Neural-network predictions for possibly hypothetical materials

[ML-r2SCAN+rVV10] C₁₀H₁₀Br₂HgCl₆O₂ (P1̄): VB1–VB2 splitting = 0.014 eV
[ML-r2SCAN and HSE06] CaMgO₂(O₂) (P1̄): intensity of the strongest infrared line = 386 km/mol
[ML-HSE06] K₃BaTeF₉ (R3m): refractive index = 1.476
[ML-r2SCAN + SOC] Na₄SnSe₄ (P4̄2₁c): valence-band spin splitting = 0.14 meV